triclinic C7H7Cl5Ru (P-1, triclinic)
functional: ML-r2SCAN+rVV10
shear modulus: 6 GPa

hexagonal Tl3MnO4 (P6_3, hexagonal)
functional: ML-r2SCAN
shear modulus: 8 GPa

triclinic Se2H9N4NaO3S (P-1, triclinic)
functional: ML-r2SCAN+rVV10
shear modulus: 8 GPa

triclinic La9Nd3Ga4Ge2S28 (P1, triclinic)
functional: ML-r2SCAN
shear modulus: 30 GPa

RbFeMo4O8 (R-3m)
functional: ML-r2SCAN+U
shear modulus: 48 GPa

orthorhombic RaCaV2O7 (Pnma, orthorhombic)
functional: ML-r2SCAN
shear modulus: 22 GPa

Ca2Pd4AuSn3 (P-4m2)
functional: ML-PBEsol
shear modulus: 14 GPa

rhombohedral LiTlW4Si7N16 (R3m, rhombohedral)
functional: ML-r2SCAN
shear modulus: 61 GPa

hexagonal Ti6TaNb2 (P6_3/mmc, hexagonal)
functional: ML-r2SCAN
shear modulus: 38 GPa

monoclinic Li18Ag8Sn3Te3Pb (P2/m, monoclinic)
functional: ML-r2SCAN
shear modulus: 23 GPa

CsNa2BiSb2Se6 (P-1)
functional: ML-r2SCAN+rVV10
shear modulus: 12 GPa

monoclinic HfTi3Se2Cu2 (C2/m, monoclinic)
functional: ML-r2SCAN
shear modulus: 59 GPa

monoclinic C10H12V2O6SeMg (C2/c, monoclinic)
functional: ML-r2SCAN+rVV10
shear modulus: 9 GPa

cubic LiBa2BrO6 (Fm-3m, cubic)
functional: ML-r2SCAN
shear modulus: 50 GPa

Cd4ScGa7O16 (Pmc21)
functional: ML-r2SCAN+rVV10
shear modulus: 68 GPa

monoclinic PdSn2 (C2/m, monoclinic)
functional: ML-r2SCAN
shear modulus: 30 GPa